Machine-learning estimates, not calculations

{"compound": "F-43m LuNiSb(110) on Cmcm BaPdS2(110)", "method": "ML-predicted r²SCAN+rVV10", "ideal work of separation (W_sep) [J m-2]": 1.65}
{"compound": "R32 Ni3Se2(11-20) on R-3m MgCN2(01-12)", "method": "ML-predicted r²SCAN+rVV10", "remark": "this method failed a lab check: work of separation", "ideal work of separation (W_sep) [J m-2]": 0.93}
{"compound": "P63/mmc La(0001) on I4/mmm In(101)", "method": "ML-predicted r²SCAN+rVV10", "ideal work of separation (W_sep) [J m-2]": 2.07}
{"compound": "I4/m Nb5Te4(100) on C2/m SrBi2O4(100)", "method": "ML-predicted r²SCAN+rVV10", "remark": "this method failed a lab check: work of separation", "ideal work of separation (W_sep) [J m-2]": 0.2}
{"compound": "Pm-3m TmAu (111) on top of Fm-3m VH2 (111)", "method": "ML-predicted r²SCAN+rVV10", "ideal work of separation (W_sep) [J m-2]": 2.04}
{"compound": "Cmcm ScGe (001) on top of Pm-3n V3Sn (100)", "method": "ML-predicted r²SCAN+rVV10", "ideal work of separation (W_sep) [J m-2]": 3.36}
{"compound": "Fm-3m HoS (100) on top of R-3m MoB2 (10-14)", "method": "ML-predicted r²SCAN+rVV10", "ideal work of separation (W_sep) [J m-2]": 2}
{"compound": "I4/mcm CuAl2 (101) on top of P-3m1 Ti2O (10-10)", "method": "ML-predicted r²SCAN+rVV10", "ideal work of separation (W_sep) [J m-2]": 3.48}